Learned estimates of DFT results for possibly hypothetical materials (not first-principles results)

## Na3YAl3MoO10 [Pmn21], (111) surface
ML-r²SCAN+U+rVV10 results
VBM depth below vacuum: 4.01 eV

## LuSe2H2Br(-132) surface [P1]
ML-DFT-r2SCAN results
VBM depth below vacuum: 6.17 eV

## CdPtSeO6 [P-31c], (10-10) surface
ML-r²SCAN+rVV10 results
VBM depth below vacuum: 6.89 eV

## NdK2P2S7(001) surface [P21/c]
ML-r²SCAN+rVV10 results
remark: 4f levels left out
VBM depth below vacuum: 5.38 eV

## strontium platinum oxide (Sr2PtO3) [F-43m], (111) surface
ML-DFT-r2SCAN results
VBM depth below vacuum: 2.26 eV

## Na2K3Sb5S10(010) surface [P-1]
ML-r²SCAN+rVV10 results
VBM depth below vacuum: 4.76 eV

## ScThLaPo7O19(20-1) surface [C2]
ML-DFT-r2SCAN results
VBM depth below vacuum: 5.78 eV

## barium tungsten sulfide (Ba2WS4) [I-42m], (001) surface
ML-DFT-r2SCAN results
VBM depth below vacuum: 3.89 eV

## NbRb2OCl5(103) surface [I4mm]
ML-r²SCAN+rVV10 results
VBM depth below vacuum: 7.09 eV

## BaGeN2 [Cmce], (001) surface
ML-DFT-r2SCAN results
VBM depth below vacuum: 3.83 eV

## Sc2Zn3O5Se(001) surface [P4/mmm]
ML-DFT-r2SCAN results
VBM depth below vacuum: 6.48 eV

## barium lanthanum gallium oxide (BaLaGaO4) [Cmc21], (010) surface
ML-DFT-r2SCAN results
VBM depth below vacuum: 4.12 eV

## kesterite SnCdAg2S4(110) surface
ML-r²SCAN+rVV10 results
VBM depth below vacuum: 6.07 eV

## ZnLi2SiO4(010) surface [Pc]
ML-r²SCAN+rVV10 results
VBM depth below vacuum: 6.32 eV

## BiGeTe3(0001) surface [R-3]
ML-r²SCAN+rVV10 results
VBM depth below vacuum: 5.29 eV

## Bi6Te8S(001) surface [C2/m]
ML-DFT-r2SCAN results
VBM depth below vacuum: 5.46 eV

## Ba2HgAs2 [Ibam], (100) surface
ML-DFT-r2SCAN results
VBM depth below vacuum: 2.84 eV

## ZnS2O6F2(0001) surface [P-3]
ML-r²SCAN+rVV10 results
VBM depth below vacuum: 8.57 eV

## MoO2H(010) surface [C2/m]
ML-DFT-r2SCAN results
VBM depth below vacuum: 3.84 eV

## CuSi2O5(001) surface [Pmma]
ML-DFT-r2SCAN results
VBM depth below vacuum: 7.02 eV

## dysprosium aluminum bismuth bromide (DyAl3Bi2Br18) [P3m1], (11-20) surface
ML-r²SCAN+rVV10 results
remark: 4f levels left out
VBM depth below vacuum: 7.22 eV

## strontium iridium oxide (Sr3IrO6) [P1], (1-10) surface
ML-DFT-r2SCAN results
VBM depth below vacuum: 3.84 eV

## Sn2TiZrNa4Se8(1-22) surface [P-1]
ML-r²SCAN+rVV10 results
VBM depth below vacuum: 4.61 eV

## CuZnZrO4 [Cmcm], (010) surface
ML-r²SCAN+U results
VBM depth below vacuum: 6.79 eV